Crystal; Symmetry; Method; Hole mass [m_e]
ZrIn3Cl7; Cm; ML-r2SCAN+U; 1.3
NbCaSr6H4F23; P4122; ML-r2SCAN meta-GGA; 27